Learned estimates of DFT results for materials that may not exist (not first-principles results).

| Formula | Functional | Remark | Barrier height for holes going from β-AlGaO3 to β-Al0.75In0.5Ga0.75O3 [eV] |
|---|---|---|---|
| β-AlGaO3–β-Al0.75In0.5Ga0.75O3 heterointerface on a (001) β-Al0.25Ga1.75O3 substrate | an ML model of a dielectric-dependent hybrid+SOC | this method failed a lab check | -0.28 |